Machine-learning estimates (not first-principles results):

With ML-r2SCAN, we obtain for the (100) surface of CaRhHg2 (P4/nmm) an E<sub>vac</sub> − E<sub>F</sub> of 3.58 eV.